At the ML-r²SCAN level, amorphous Al80Si20 oxide (remark: a learned potential made the glass) shows a per-atom formation energy of -3.07 eV atom⁻¹.

According to ML-r²SCAN, amorphous Si0.52Al0.37Sc0.11OxNy (N/(N+O) = 0.3) (remark: a learned potential made the glass) has a per-atom formation energy of -2.45 eV atom⁻¹.

At the ML-r²SCAN level, amorphous Si51Al49 oxynitride with 36% N (remark: a learned potential made the glass) shows a per-atom formation energy of -2.26 eV atom⁻¹.

According to ML-r2SCAN+D3, melt-quenched amorphous gallium-arsenic-selenium (7 at.% Ga, 19 at.% As and 74 at.% Se) (remark: a learned potential made the glass) has a per-atom formation energy of -0.06 eV atom⁻¹.